# Properties predicted by machine learning (not simulated directly)

## Al7YN8 [Cm, #8], Sc substituting for Y, growth conditions giving the lowest defect formation energy
ML-r²SCAN with HSE06 band edges results
remark: further charges may be stable
defect formation energy at mid-gap: -0.60 eV

## BaPd(PO4)2 [R-3]
ML-r²SCAN results
bulk elastic modulus: 72 GPa